Estimates, from a fitted model

ML-estimated thermal conductivity (Re3S4F): 2.9 W m⁻¹ K⁻¹

Per our discussion, HINa2O has an ML-estimated thermal conductivity of 1.70 W/(m K).

The ML-estimated thermal conductivity of Cu0.88Ag0.1In0.97Al0.03Te2 is 2.62 W/(m K).

The ML-estimated heat conductivity of TlNa3Lu2TeS4 is on the order of 0.89 W/(m K).

Product: Nb3LaO4
ML-estimated thermal conductivity: 35.5 W/(m K)

ML-estimated thermal conductivity κ (KCsSe): 1.03 W/(m K)

So the ML-estimated thermal conductivity λ of Cs6Cr2I9Br3 is 0.461 W/(m K).

Sc0.43Yb1.57Si2O7: ML-estimated thermal conductivity = 3.0 W/(m K)

The ML-estimated thermal conductivity k shown by Sc0.93Eu0.07BO3 is 4.86 W/(m K).

The room-temperature ML-estimated thermal conductivity λ for SrGeS3 is approximately 1.20 W/(m K).

The ML-estimated total thermal conductivity exhibited by HfBa2S2Se2 is 1.6 W m⁻¹ K⁻¹.

The accepted ML-estimated thermal conductivity of Ti3.13Zr1.87Sn3 is 4.10 W/(m K).

The ML-estimated thermal conductivity of LaErSe3 is close to 6.0 W m⁻¹ K⁻¹.

Take the ML-estimated total thermal conductivity of RhTlSe2 to be 1.43 W/(m K).

Inset: Rb3O; ML-estimated room-temperature thermal conductivity = 11.8 W/(m K).